Machine-learning estimates, not calculations

{"compound": "cuprous oxide", "space_group": "No. 224", "system": "phosphorus hopping between interstitial positions, cuprite, -1 charge state", "method": "surrogate DFT (r2SCAN)", "migration barrier [eV]": 0.89}
{"compound": "tin monoxide", "space_group": "No. 129", "system": "niobium hopping between interstitial positions, tetragonal, +3 charge state", "method": "ML-predicted DFT (r2SCAN)", "migration barrier [eV]": 1.14}
{"compound": "titanium carbide", "space_group": "No. 225", "system": "migration of the Re_C–V_C pair, rock-salt", "method": "ML-DFT (r2SCAN)", "migration barrier [eV]": 4.89}
{"compound": "germanium", "space_group": "No. 227", "system": "migration of the Si_Ge–V_Ge pair, diamond-cubic, +2 charge state", "method": "ML-DFT (r2SCAN)", "migration barrier [eV]": 1.28}
{"compound": "ordered Si₀.₅Ge₀.₅", "space_group": "No. 216", "system": "selenium hopping between interstitial positions, ordered zinc-blende, neutral", "method": "ML-estimated DFT (r2SCAN)", "migration barrier [eV]": 1.47}
{"compound": "beryllium oxide", "space_group": "No. 186", "system": "antimony hopping between interstitial positions, wurtzite, neutral", "method": "ML-predicted hybrid DFT (HSE06)", "migration barrier [eV]": 1.27}
{"compound": "Sc2O3", "space_group": "Ia-3", "system": "Hf migration by the vacancy mechanism, bixbyite, on Sc's site, paired with a vacancy of Sc, charge -2", "method": "ML-predicted DFT (r2SCAN)", "migration barrier [eV]": 3.16}
{"compound": "silicon", "space_group": "No. 227", "system": "aluminum hopping between interstitial positions, diamond-cubic, +3 charge state", "method": "ML-DFT (r2SCAN)", "migration barrier [eV]": 1.02}
{"compound": "yttrium fluoride", "space_group": "No. 62", "system": "migration of the S_F–V_F pair, orthorhombic, -2 charge state", "method": "surrogate DFT (r2SCAN)", "migration barrier [eV]": 2.08}
{"compound": "AlN", "space_group": "P63mc", "system": "Te migration by the interstitial mechanism, wurtzite, charge +2", "method": "surrogate DFT (r2SCAN)", "migration barrier [eV]": 1.48}
{"compound": "lithium tantalate", "space_group": "No. 161", "system": "cadmium hopping between interstitial positions, rhombohedral, +2 charge state", "method": "estimated DFT (r2SCAN)", "migration barrier [eV]": 1.78}
{"compound": "magnesium oxide", "space_group": "No. 225", "system": "tellurium hopping between interstitial positions, rock-salt, neutral", "method": "ML-predicted DFT (r2SCAN)", "migration barrier [eV]": 0.94}